Machine-learning estimates, not calculations

bixbyite Sc2O3, Be on Sc's site next to a vacancy of Sc; ML-estimated HSE06; reaction energy gain for Be_Sc(-1) + v_Sc(-1) → Be_Sc–v_Sc(-2) 0.95 eV